crystal  space group  case  method  result
B3 AlSb  -  -  ML-r2SCAN  mean lattice thermal conductivity with one isotope of each element at 300 K by the Boltzmann equation in r2SCAN 61 W/(m K)
tetragonal WBiCrO6  P42nm, no. 102  at 300 K  ML-r2SCAN+U  isotopically pure lattice thermal conductivity 3.3 W/(m K)
tetragonal GaBe2AgSe4  I-42m, no. 121  -  ML-r2SCAN  mean lattice thermal conductivity with one isotope of each element at 300 K by the Boltzmann equation in r2SCAN 6.0 W/(m K)
orthorhombic AlIn2Zn6As3Se6  Imm2, no. 44  at 300 K  ML-r2SCAN  isotopically pure lattice thermal conductivity 9.3 W/(m K)
orthorhombic Zn4SrO5  Fdd2, no. 43  at 300 K  ML-r2SCAN  isotopically pure lattice thermal conductivity 3.5 W/(m K)
monoclinic Cu3GeS2F6  C2, no. 5  at 300 K  ML-r2SCAN+U  isotopically pure lattice thermal conductivity 1.47 W/(m K)
orthorhombic SnThCsP3  Cmcm, no. 63  at 300 K  ML-r2SCAN  isotopically pure lattice thermal conductivity 2.35 W/(m K)
hexagonal CsSiAsTe  P63mc, no. 186  temperature: 300  ML-r2SCAN  mean lattice thermal conductivity with one isotope of each element at 300 K by the Boltzmann equation in r2SCAN 0.90 W/(m K)
monoclinic Sr3AsP  C2/c, no. 15  temperature: 300  ML-r2SCAN+rVV10  mean lattice thermal conductivity with one isotope of each element at 300 K by the Boltzmann equation in r2SCAN 1.27 W/(m K)
monoclinic WO5P  C2/c, no. 15  at 300 K  ML-r2SCAN+U+rVV10  isotopically pure lattice thermal conductivity 7.2 W/(m K)
Ba3Sr3Al4P4N4  P-1  at 300 K  ML-r2SCAN  isotopically pure lattice thermal conductivity 2.63 W/(m K)
hexagonal Y4CaC3O13  P63, no. 173  -  ML-r2SCAN  mean lattice thermal conductivity with one isotope of each element at 300 K by the Boltzmann equation in r2SCAN 1.69 W/(m K)
orthorhombic MoSn3N6  Cmc21, no. 36  -  ML-r2SCAN  mean lattice thermal conductivity with one isotope of each element at 300 K by the Boltzmann equation in r2SCAN 10.6 W/(m K)
tetragonal TiP2PdO9  I4mm, no. 107  at 300 K  ML-r2SCAN  isotopically pure lattice thermal conductivity 4.3 W/(m K)
rhombohedral Co3Ba2O8  R-3m, no. 166  temperature: 300  ML-r2SCAN  mean lattice thermal conductivity with one isotope of each element at 300 K by the Boltzmann equation in r2SCAN 11.7 W/(m K)
ZnSnP2  I-42d  at 300 K  ML-r2SCAN+rVV10  isotopically pure lattice thermal conductivity 45 W/(m K)
orthorhombic InMgKS3  Cmcm, no. 63  at 300 K  ML-r2SCAN  isotopically pure lattice thermal conductivity 1.55 W/(m K)
PtSe2Br2  C2/m  temperature: 300  ML-r2SCAN+rVV10  mean lattice thermal conductivity with one isotope of each element at 300 K by the Boltzmann equation in r2SCAN 4.6 W/(m K)
tetragonal Hg4SrLi2O6  P4/ncc, no. 130  at 300 K  ML-r2SCAN  isotopically pure lattice thermal conductivity 2.35 W/(m K)
monoclinic Gd2Te3Se12  C2/c, no. 15  at 300 K  ML-r2SCAN  isotopically pure lattice thermal conductivity 0.62 W/(m K)
triclinic Cu5Bi2B4O14  P-1, no. 2  at 300 K  ML-r2SCAN  isotopically pure lattice thermal conductivity 1.92 W/(m K)
monoclinic Ga6RbCsSi2Sb4  Pm, no. 6  temperature: 300  ML-r2SCAN  mean lattice thermal conductivity with one isotope of each element at 300 K by the Boltzmann equation in r2SCAN 1.10 W/(m K)
triclinic SnZnTl2Te4  P1, no. 1  at 300 K  ML-r2SCAN+rVV10  isotopically pure lattice thermal conductivity 0.33 W/(m K)
orthorhombic Sr8I3BrN4  Pmc21, no. 26  at 300 K  ML-r2SCAN+rVV10  isotopically pure lattice thermal conductivity 1.33 W/(m K)